Task: estimate the ML-r2SCAN+rVV10 result for amorphous Ag57B28Al15 oxide (remark: a learned potential made the glass).
Answer: density 5.40 g/cm³

Q: What does ML-r2SCAN give for the neutral Se vacancy in Zn3AlCaLiSe6 [P-1] (Se-rich growth conditions)?
A: The formation energy is 3.32 eV.

Q: What does ML-r2SCAN+rVV10 with HSE06 band edges give for LaGaO3(100) (Pnma) on BaCu2Se2(100) (Pnma)?
A: The valence offset (film less substrate) is -2.96 eV.

Q: What does ML-r2SCAN+rVV10 give for Cs4Fr6H5Br3Cl2 [R-3m]?
A: The mean electron effective mass is 0.51 electron masses.

Q: What does ML-HSE06 give for PbSn2Cr4Lu4SrO18 [P-1]?
A: The predicted band gap is 3.27 eV.

Task: estimate the ML-HSE06 result for Gd(HSeO3)(SeO3) [Cmc21].
Answer: electronic permittivity 3.03

Q: What does ML-r2SCAN give for Nb4Co3Zr2(001) surface [Fmmm]?
A: The work function is 4.11 eV.

Q: What does ML-r2SCAN give for Na2O2(121) surface [Immm]?
A: The surface energy is 0.48 J/m².

Q: What does ML-RPBE give for Y6Zr3N8(11-22) surface [P-31m]?
A: The adsorption energy of C by RPBE is 1.43 eV.

Task: estimate the ML-r2SCAN+rVV10 result for Pnma MoO3(100) on P63/mmc CuScO2(11-20) (remark: this method failed a lab check).
Answer: work of separation 0.72 J/m²

Task: estimate the ML-r2SCAN result for MnTi2Hf [Immm].
Answer: plasma frequency 3.69 eV

Q: What does ML-r2SCAN with HSE06 band edges give for N on Al's site in AlB2N3 [I222] (remark: further charges may be stable)?
A: The transition level above valence band (0/-1) is 2.71 eV.

Q: What does ML-HSE06 + SOC give for an Al0.0625Ga0.9375As/Zn0.75Cd0.25S0.375Se0.625 heterostructure on a (001) GaAs substrate (remark: this method failed a lab check)?
A: The electron barrier from the first layer into the second is -0.15 eV.

Q: What does ML-r2SCAN give for Sr2Ni4P4Pb3O20 [P21/c]?
A: The bulk modulus is 88 GPa.

Q: What does ML-r2SCAN+rVV10 give for In31CuO32 [I4mm]?
A: The predicted band gap is 0.61 eV.

Task: estimate the ML-r2SCAN+rVV10 result for non-crystalline P0.58Zr0.33Ta0.09O2.33 (remark: a learned potential made the glass).
Answer: formation energy -2.88 eV/atom

Task: estimate the ML-r2SCAN with HSE06 band edges result for TaCr2 on Ge(001) (remark: this method failed a lab check).
Answer: electron barrier 0.54 eV

Task: estimate the ML model of a dielectric-dependent hybrid + SOC result for β-Al0.5In0.5GaO3/β-Al1.5In0.25Ga0.25O3 on β-LuGaO3(010) (remark: this method failed a lab check).
Answer: hole barrier from the first layer into the second 0.42 eV

Q: What does ML-r2SCAN give for Sr3Fe2Al3 [P63/mmc]?
A: The shear modulus is 24.5 GPa.

Task: estimate the ML-r2SCAN+rVV10 result for AlCdAsS [Pca21].
Answer: formation energy -0.73 eV per atom

Q: What does ML-r2SCAN give for AlZn4Y(131) surface [Cmmm]?
A: The work function is 4.13 eV.

Q: What does ML-r2SCAN give for PdRh5V6(211) surface [P2/m]?
A: The work function is 4.38 eV.

Task: estimate the ML-HSE06 + SOC result for a GaAs0.6875P0.3125/In0.125Al0.75Ga0.125P heterostructure on a (001) GaAs substrate (remark: this method failed a lab check).
Answer: hole barrier from the first layer into the second 0.70 eV

Q: What does ML-r2SCAN give for AlPaZrO6 [P-31c]?
A: The hole mass is 1.85 m_e.

Task: estimate the ML-r2SCAN+rVV10 result for CaBa2Se3 [P-3m1] (temp. 300 K).
Answer: isotopically pure lattice thermal conductivity 4.3 W/(m K)

Task: estimate the ML-r2SCAN result for AlN(10-10) with an Yb3Si5 overlayer.
Answer: interface energy 1.86 J/m²

Task: estimate the ML model of the study of adsorption in HSE06 (starting from r2SCAN's structures) result for Pb11BaLi(100) surface [C2/m].
Answer: adsorption energy of H2O by HSE06 -0.39 eV

Q: What does ML-r2SCAN+rVV10 with HSE06 band edges give for the RuAl(100) (Pm-3m)/HfZrO4(110) (P-1) [baddeleyite (110)] interface (remark: this method failed a lab check)?
A: The electron barrier is 1.94 eV.

Task: estimate the ML-r2SCAN+rVV10 result for a neutral Ag vacancy in AgMg2InTe4 [I-42m] (Ag-rich).
Answer: formation energy 1.07 eV

Q: What does ML-r2SCAN give for Al7Si6Ge2As7 [P-1] (remark: without LO-TO splitting)?
A: The highest zone-center phonon frequency is 462 cm⁻¹.

Q: What does ML-HSE06 give for BiAgGd3Li3O8 [P-4m2]?
A: The electronic permittivity is 4.43.

Q: What does ML-r2SCAN+rVV10 with HSE06 band edges give for interstitial As in Ga4Sb3As [P-43m] (at the defect's most favorable μ limit) (remark: further charges may be stable)?
A: The formation energy with Fermi level in mid gap is 2.98 eV.